Estimates, from a fitted model

# ML-estimated formation enthalpy [eV atom⁻¹]; ML-estimated Debye temperature [K]; ML-estimated volume per atom V₀ [Å³ per atom]
IrNi | 0.02 389 12.57
CuMgN₂ | -0.21 480 11.23
CuEu | -0.17 171 26.7
PtCo₄S₆Se | -0.49 372 15.65
Se₃Tl₂ | -0.23 125 28.1
ordered K₀.₅Li₀.₅Se | -1.1 203 27.4
B₁₀Pt₈ | -0.13 304 10.55
Yb₂BaO₄ | -3.6 351 15.02
Eu3Al5Te12 | -1.0 173 32.5
tetragonal Hg₀.₉Ag₀.₁F (I4/mmm) | -1.3 151 18.26
YNi5Sn | -0.39 343 14.36
cubic Fe₂TiGe (Fm3̄m) | -0.46 571 12.18
Ni₂Rb₂ | 0.17 121 36.9
DyBr3O9 | -0.66 256 15.18
Gd₃Na₂SbSO₇ | -2.8 336 15.55
La₂Sb₅O₁₃ | -2.2 373 14.12
Cr₄P₃ | -0.53 526 12.76
Eu2Si2O7 | -3.4 429 12.97
Co₀.₉₄Ni₀.₀₆As₂.₉₂ | -0.24 410 17.14
Ru0.4Rh0.6S1.92 | -0.56 376 15.52
MnTa₁₁ | -0.02 267 17.66
cubic WRbO₃ (Pm3̄m) | -2.2 477 12.71
Co₂Sb₄IrF₂₇ | -2.2 244 13.61
ordered K₀.₆Rb₀.₄Cl | -2.3 199 33.1
MoF₄ | -2.5 315 12.94
Sn₃Gd₂ | -0.75 219 26.4
In2Au5F21 | -1.5 171 14.89
monoclinic Nb₂Te₂O₁₁ (P2₁/c) | -1.9 471 12.39
Yb₇Si₂ | -0.38 167 30.8
CuLa | -0.15 170 24.4
C13N2 | 0.14 898 9.03
Sn₃Nb₅ | -0.27 307 19.17